Please note that all values here are machine-learned estimates of the indicated method's results, not actual calculations or measurements. Some random noise has been added.

The surrogate HSE06 functional places the pairwise binding energy for substitutional La on the Si site next to N at a site normally held by Ge in SiGe, ordered as zinc blende (the real alloy is random) (remark: all defects neutral) at 3.48 eV.
Turning to Ni(001) on fluorite-type CaF2(111) with 3.4 atoms of H per square nanometre trapped beneath the film (remark: not checked against measurements), the surrogate r2SCAN work of separation amounts to 0.30 J/m2.
Surrogate HSE06 attachment energy (one extra neutral interstitial joining a neutral cluster, positive if bound) for the W interstitial bound to a vacancy whose nearest neighbours include one Ga in silicon: 2.8 eV.
For a system consisting of an overlayer of Ni(001) on β-gallia-type Ga2O3(010) with C at 6.5 atoms per nm² at the buried interface (remark: not checked against measurements), the surrogate r2SCAN work of adhesion (energy per area to part the interface into relaxed surfaces, leaving the impurity where the energy is lower) is 1.1 J/m2.
The surrogate r2SCAN prediction for the segregation energy (dopant energy at the best interface site minus that inside the semiconductor) of Ir on Si(111) with Mg on the Si sublattice at the interface (remark: an idealized interface) is -3.0 eV.
The binding energy (separated minus paired, all defects neutral) that surrogate HSE06 assigns to interstitial Zn and the Nb interstitial in adjacent positions in the rutile GeO2 lattice is -0.23 eV.
For the Pb(001)/Ta-ended TaB2(0001) (aluminium diboride structure) interface with S impurities at 4.0e14 cm⁻² (remark: not checked against measurements), the relaxed work of separation (impurity left on the energetically preferred surface) expected from surrogate r2SCAN is about 0.8 J/m².
The surrogate r2SCAN functional places the interface segregation energy (lowest-energy interface site minus semiconductor bulk site) for the Ir/Si(111) heterointerface hosting Ge occupying one Si site (remark: an idealized interface) at about -0.1 eV.
For the pair dissociation energy (energy needed to split the neutral pair into isolated neutral defects) of Br occupying one S site paired with one O atom in place of a host S atom at nearest-neighbour distance in monolayer WS2, surrogate HSE06 yields 1.0 eV.
